Formula  Method  Remark  Conduction offset (film less substrate) [eV]
R-3 ZnTiO3(10-14)/Pm-3m BaZrO3(110) interface  ML-r2SCAN+rVV10 with HSE06 band edges  -  -0.2
R-3m BaGeF6(11-20) on I-42d CuAlS2(101)  ML-r2SCAN+rVV10 with HSE06 band edges  -  -0.1
P42/mnm MgF2(101)/Pbam Pb3O4(100) interface  ML-r2SCAN+rVV10 with HSE06 band edges  -  4.3
Cmc21 Sr2Nb2O7(010)/P63/mmc MoTe2(0001) interface  ML-r2SCAN+rVV10 with HSE06 band edges  -  0.5
C2/c Ba2ZnO3(001)/Fm-3m K2Te(110) interface  ML-r2SCAN+rVV10 with HSE06 band edges  -  0.8
Ia-3 Lu2O3(100)/I-42d CuInSe2(103) interface  ML-r2SCAN+rVV10 with HSE06 band edges  -  2.7
I41/amd HfSiO4(101)/Cmc21 Gd3GaO6(110) interface  ML-r2SCAN+rVV10 with HSE06 band edges  4f levels left out  1.6
C2/c Ta2O5(100)/Fm-3m ThO2(111) interface  ML-r2SCAN+rVV10 with HSE06 band edges  -  -1.6
I23 Bi12SiO20(110) on Pnma MoO3(100)  ML-r2SCAN+rVV10 with HSE06 band edges  -  2.7
Pmn21 Te2SO7(010)/Pm-3m CsAu(100) interface  ML-r2SCAN+rVV10 with HSE06 band edges  -  -0.4
I-42d MgSiAs2(100)/I41/amd CaCrO4(100) interface  ML-r2SCAN+rVV10 with HSE06 band edges  -  1.1
I-42m Cu2ZnSiTe4(110) on Ia-3 La2O3(110)  ML-r2SCAN+rVV10 with HSE06 band edges  -  -2.2
I41/amd Mg2NF(101)/Fm-3m CaS(100) interface  ML-r2SCAN+rVV10 with HSE06 band edges  -  0.8
P-43m Cu3NbS4(110)/P3221 SiO2(10-10) interface  ML-r2SCAN+rVV10 with HSE06 band edges  -  -2.2
Fm-3m SrF2(111)/P63/mmc LiO(0001) interface  ML-r2SCAN+rVV10 with HSE06 band edges  -  0.3
P4/mbm KAlF4(001)/R-3m LiRhO2(0001) interface  ML-r2SCAN+rVV10 with HSE06 band edges  -  1.4